Output of a DFT surrogate

compound  method  remark  electron barrier [eV]
single-layer SnSe contacted by PdTe2  ML-r²SCAN+rVV10 with HSE06 band edges  this method failed a lab check  1.09
single-layer PtSe2 contacted by Tl(0001)  ML-r²SCAN+rVV10 with HSE06 band edges  this method failed a lab check  0.59
single-layer PtSe2 contacted by NiSi2(111)  ML-r²SCAN+rVV10 with HSE06 band edges  this method failed a lab check  0.81
single-layer WSi2N4 contacted by Fe(100)  ML-r²SCAN+rVV10 with HSE06 band edges  this method failed a lab check  0.22